Formula  Symmetry  Method  Result
LaNi2RuGa4  R-3m  ML-r2SCAN  bulk modulus 115 GPa
ordered Fe2Sn0.5Ge0.5  I4/mcm  ML-r2SCAN  bulk modulus 123 GPa
Sn solute in Co at 700 K  -  ML-r2SCAN  free energy of segregation to grain boundaries -0.6 eV
BaSrCaCoO4(1-10) surface  P1  ML-r2SCAN  ionization energy 2.6 eV